Estimates, from a fitted model

For each compound: ML-estimated Debye temperature [K]; ML-estimated highest optical phonon frequency [cm⁻¹]; ML-estimated elastic modulus [GPa]; ML-estimated formation enthalpy [eV/atom]
Al3Hg: 263 276 75 -0.03
Au13Ba: 155 154 72 -0.13
Bi10Fe5Sr10O29: 266 629 90 -2.04
Ce2Si3Pd: 323 385 130 -0.91
Si4Ni2O: 500 512 190 -0.67
CeCaO3: 452 592 160 -3.56
Ru0.1Rh0.9: 462 237 370 0.00
TmKS8W2 [P2/c]: 188 483 33 -1.02
OsO3 (osmium trioxide): 381 835 270 -0.96
Al9Mn3Ho: 512 398 180 -0.31
NiCr2La2CaS8: 333 391 100 -1.59
Ta0.5W0.5: 297 184 240 -0.10
Sc0.06Fe1.94O3: 583 657 210 -1.77
Li2CsH4I3O2: 155 2250 16 -1.27
GeS1.84Se0.16: 227 446 32 -0.44
SbPdRh [F-43m]: 248 228 120 -0.50